Crystal  Symmetry  System  Theory  Defect formation energy [eV]
BaAuGaSe3  P4/mcc  neutral Se vacancy, Se-rich  ML-r²SCAN+rVV10  1.95